Predictions of a model fitted to DFT for known or invented materials (not simulated directly):

Compound, Method, Remark, Hole barrier from the first layer into the second [eV]
InGaAs (31.25% In)/In0.25Al0.75As0.75Sb0.25 heterostructure on In0.625Al0.375As(001), ML-HSE06 with spin–orbit coupling, this method failed a lab check, 0.20